Neural-network predictions for possibly hypothetical materials.

ML-r²SCAN+rVV10 run on Na(110) on TaB(101) (CrB structure) (remark: this method failed a lab check) finished: reversible work per unit area to separate the interface into two free surfaces = 1.3 J m⁻²
ML-r²SCAN+rVV10 run on Cd4SbSi3 (space group No. 4), (100)-oriented surface finished: surface formation energy = 0.7 J m⁻²
ML-HSE run on silicon carbide (SiC) (space group No. 186), Li interstitial (remark: further charges may be stable) finished: ε(+/0) − Ev = 3.0 eV
ML-r²SCAN run on Ba2Mg5MnAl3Ag8 (space group No. 12) finished: bulk modulus K = 54 GPa